Calculated results with some random noise added

crystal	space group	system	method	remark	result
SiGe	F-43m	In migration by the interstitial mechanism, ordered zinc-blende, charge +1	approximate r²SCAN	In r2SCAN the search met a form with two or more host atoms on other elements' sites, 1.3 eV under the path's top	energy barrier for three-dimensional migration 1.13 eV
β-Ga2O3	-	tantalum interstitial migration, q = +3	approximate r²SCAN	In r2SCAN a form with the displaced host atom further from the guest, or the host further rearranged, lies up to 0.5 eV below the lowest compact form	ΔEm ([0 0 1] direction) 1.48 eV
α-quartz SiO2	-	boron interstitial migration, q = -1	approximate r²SCAN	The r2SCAN search in the smaller supercell gave a path whose top lies 0.4 eV above this path's highest saddle in that same cell	energy barrier for three-dimensional migration 2.54 eV
bixbyite Y2O3	-	zinc interstitial migration, q = +2	approximate HSE	-	energy barrier for three-dimensional migration 0.62 eV
rutile SnO2	-	vacancy-mediated tungsten diffusion on the tin sublattice, q = -2	approximate r²SCAN	-	ΔEm ([0 0 1] direction) 4.05 eV
zinc blende GaAs	-	cobalt interstitial migration, q = +1, unpaired electrons: 2	approximate r²SCAN	The search reached its limit of time before it had tried every likely hop, so a lower path is likelier than usual	energy barrier for three-dimensional migration 0.67 eV
CaF2	Fm-3m	Sn migration by the vacancy mechanism, fluorite-type, on Ca's site, paired with a vacancy of Ca, charge 0	approximate r²SCAN	-	energy barrier for three-dimensional migration 1.97 eV
GaSb	F-43m	Li migration by the interstitial mechanism, zinc-blende, charge +1	approximate HSE	-	energy barrier for three-dimensional migration 0.21 eV
hexagonal BN	-	tin interstitial migration, q = 0, unpaired electrons: 2	approximate r²SCAN	-	ΔEm for migration in the (0 0 1) plane 0.39 eV
CoSi2	Fm-3m	Zn migration by the vacancy mechanism, fluorite-type, on Co's site, paired with a vacancy of Co	approximate r²SCAN	-	energy barrier for three-dimensional migration 3.23 eV
fcc Ni	-	vacancy-mediated gold diffusion on the nickel sublattice	approximate r²SCAN	-	energy barrier for three-dimensional migration 1.31 eV
zinc blende BAs	-	molybdenum interstitial migration, q = +1, unpaired electrons: 1	approximate r²SCAN	If the spin changes on the way, to 3 unpaired electrons, the barrier in r2SCAN could be as low as 3.10 eV; If the spin changes on the way, to 3 unpaired electrons, the barrier in HSE06 could be as low as 3.05 eV	energy barrier for three-dimensional migration 3.12 eV
zinc blende AlAs	-	vacancy-mediated zinc diffusion on the aluminum sublattice, q = -4	approximate r²SCAN	The guest and the vacancy have formal charges of one sign, so they may repel, and be kept together only by the definition	energy barrier for three-dimensional migration 1.7 eV
diamond-cubic Ge	-	bromine interstitial migration, q = +1	approximate HSE	-	energy barrier for three-dimensional migration 2.22 eV
rock salt MgO	-	hydrogen interstitial migration, q = +1	approximate r²SCAN	-	energy barrier for three-dimensional migration 0.62 eV
hexagonal La2O3	-	boron interstitial migration, q = +3	approximate r²SCAN	The lowest form's or the saddle's largest moves, in the smaller cell and then in HSE06, add up to over 0.8 Å, so HSE06's value is less sure	ΔEm for migration in the (0 0 1) plane 0.8 eV
TiSi2	Fddd	Ge migration by the vacancy mechanism, C54, on Si's site, paired with a vacancy of Si	approximate r²SCAN	-	ΔEm ([3 -1 0] direction) 1.05 eV
cuprite Cu2O	-	lithium interstitial migration, q = +1	approximate HSE	-	energy barrier for three-dimensional migration 0.52 eV
In2O3	Ia-3	F migration by the vacancy mechanism, bixbyite, on O's site, paired with a vacancy of O, charge +3	approximate r²SCAN	The guest and the vacancy have formal charges of one sign, so they may repel, and be kept together only by the definition	energy barrier for three-dimensional migration 1.1 eV
zircon-type HfSiO4	-	zinc interstitial migration, q = 0	approximate r²SCAN	-	ΔEm ([0 0 1] direction) 0.43 eV
BeO	P63mc	Au migration by the interstitial mechanism, wurtzite, charge +1	approximate HSE	-	ΔEm for migration in the (0 0 1) plane 1.12 eV
diamond-cubic Si	-	magnesium interstitial migration, q = +2	approximate HSE	-	energy barrier for three-dimensional migration 1.05 eV
wurtzite AlN	-	vacancy-mediated oxygen diffusion on the nitrogen sublattice, q = +2	approximate HSE	The guest and the vacancy have formal charges of one sign, so they may repel, and be kept together only by the definition	ΔEm for migration in the (0 0 1) plane 4.59 eV
zinc blende GaP	-	bromine interstitial migration, q = +1	approximate r²SCAN	-	energy barrier for three-dimensional migration 1.54 eV